Estimates for ideal, clean interfaces

Fm-3m ScB12(110) on P3121 Te(10-10) by ML-r2SCAN+rVV10 (remark: this method failed a lab check: work of separation) -> work of separation (WoS) 1.77 J m⁻²
Pd4Se(100) [P-421c] on top of Bi2GeO5(110) [Cmc21] by ML-r2SCAN+rVV10 (remark: this method failed a lab check: work of separation) -> work of separation (WoS) 1.46 J m⁻²
Nb5Ge3(101) [I4/mcm] on top of TaO2(100) [P42/mnm] by ML-r2SCAN+rVV10 -> work of separation (WoS) 2.41 J m⁻²
ZrSe3(001) [P21/m] on top of Cu2SiSe3(010) [Cc] by ML-r2SCAN+rVV10 -> work of separation (WoS) 0.34 J m⁻²
Ni5Ge3(110) [C2] on top of Co2Si(100) [Pnma] by ML-r2SCAN+rVV10 -> work of separation (WoS) 4.39 J m⁻²
YH2(111) [Fm-3m] on top of Si(111) [Fd-3m] by ML-r2SCAN+rVV10 (remark: this method failed a lab check: work of separation) -> work of separation (WoS) 2.78 J m⁻²
NiSi2(110) [Fm-3m] on top of ZrW2(111) [Fd-3m] by ML-r2SCAN+rVV10 -> work of separation (WoS) 4.46 J m⁻²
Ta2C(0001) [P-3m1] on top of W2C(010) [Pbcn] by ML-r2SCAN+rVV10 -> work of separation (WoS) 5.68 J m⁻²
NiSi2(111) [Fm-3m] on top of BaCu2O2(100) [I41/amd] by ML-r2SCAN+rVV10 (remark: this method failed a lab check: work of separation) -> work of separation (WoS) 1.19 J m⁻²
ZnCr2O4(100) [Fd-3m] on top of MgRh2O4(100) [Fd-3m] by ML-r2SCAN+rVV10 -> work of separation (WoS) 5.19 J m⁻²
YbHg(100) [Pm-3m] on top of YCuO2(10-10) [P63/mmc] by ML-r2SCAN+rVV10 (remark: this method failed a lab check: work of separation) -> work of separation (WoS) 1.67 J m⁻²
NbPd3(001) [I4/mmm] on top of ScNiBi(100) [F-43m] by ML-r2SCAN+rVV10 (remark: this method failed a lab check: work of separation) -> work of separation (WoS) 3.12 J m⁻²
Cr3Si(100) [Pm-3n] on top of AuSn4(010) [Ccce] by ML-r2SCAN+rVV10 -> work of separation (WoS) 2.52 J m⁻²
TiW(111) [Fd-3m] [bcc (111)] on top of CaSnF6(01-12) [R-3] by ML-r2SCAN+rVV10 (remark: this method failed a lab check: work of separation) -> work of separation (WoS) 3.66 J m⁻²
Ba(110) on Mo-terminated Mo3Si(110) by ML-r2SCAN+rVV10 (remark: this method has passed no lab check, and failed one on pairs that react) -> interfacial cleavage energy 2.26 J m⁻²
Fm-3m ScS(100) on Fm-3m Pd(100) by ML-r2SCAN+rVV10 -> work of separation (WoS) 2.93 J m⁻²
GaSe(0001) [P63/mmc] on top of SnO2(100) [P42/mnm] by ML-r2SCAN+rVV10 -> work of separation (WoS) 0.33 J m⁻²
Ccce AuSn4(110) on P43212 Y2Ge2O7(001) by ML-r2SCAN+rVV10 (remark: this method failed a lab check: work of separation) -> work of separation (WoS) 0.75 J m⁻²
Ti2AlN(0001) [P63/mmc] on top of AgCoO2(0001) [P63/mmc] by ML-r2SCAN+rVV10 (remark: this method failed a lab check: work of separation) -> work of separation (WoS) 3.11 J m⁻²
CaMg2As2(10-11) [P-3m1] on top of CaCl2(110) [Pnnm] by ML-r2SCAN+rVV10 -> work of separation (WoS) 0.33 J m⁻²
BaMoO4(001) [I41/a] on top of BeTe(110) [F-43m] by ML-r2SCAN+rVV10 -> work of separation (WoS) 0.63 J m⁻²
Ti3AlN(100) [Pm-3m] on top of GeO2(100) [P42/mnm] by ML-r2SCAN+rVV10 (remark: this method failed a lab check: work of separation) -> work of separation (WoS) 4.16 J m⁻²
Ru7B3(0001) [P63mc] on top of MgPd(111) [Pm-3m] by ML-r2SCAN+rVV10 -> work of separation (WoS) 3.3 J m⁻²
CrB(021) [Cmcm] on top of MoO2(100) [P21/c] by ML-r2SCAN+rVV10 -> work of separation (WoS) 3.23 J m⁻²